Estimates, from a fitted model

For each compound: ML-estimated band gap [eV]; ML-estimated bulk modulus [GPa]; ML-estimated linear expansion coefficient [10⁻⁶/K]; ML-estimated volume per atom [Å³]
MoSb2O2F14 is 4.20, 13, 26.7, 15.31
Na2Se10Br is 1.87, 16, 29.6, 27.9
AgK4SbO5 is 2.65, 42, 23.8, 18.11
InScBa2Te5 is 1.23, 32, 13.8, 34.6
Sr0.3Ca0.7Te is 3.50, 40, 15.4, 33.3
Mg7Ti3O12F2 is 4.00, 140, 10.6, 10.41
YbGa2Te4 is 0.65, 32, 13.9, 30.8
RbB5PbO9 is 3.13, 43, 17.2, 12.47
Eu0.8Ba0.2O is 1.20, 100, 15.4, 17.73
Gd0.01Bi1.99Te3 is 0.18, 33, 14.7, 33.8
Cu0.1Li0.9GaO2 is 3.06, 100, 11.2, 10.60
SnF3 is 4.49, 37, 15.9, 16.64
Mg4B6O12Te is 6.63, 150, 5.9, 10.49
Er3CsSe5 is 1.98, 41, 13.4, 29.8
FeS1.98Se0.02 [Pa-3] is 1.07, 150, 9.1, 13.54
In0.04Ga0.96As is 1.35, 72, 6.2, 22.8
Sc2Zn0.92Hg0.08Se4 is 1.30, 71, 10.1, 23.7
Cs0.86Rb0.14SnI3 is 1.31, 14, 31.8, 45.3
Cs2Si0.06Hf0.94Br6 is 4.00, 12, 36.5, 35.4
Cs2Sn3(InS5)2 is 2.54, 23, 15.6, 28.4
Ag2AlLuSe4 is 2.03, 55, 9.8, 24.1
Cd2Si0.5S0.5O4 is 3.78, 90, 10.5, 13.24
MgBi2O4 [C2/c] is 2.88, 57, 11.0, 15.26
Al2Na2GeO6 is 5.42, 72, 9.5, 12.85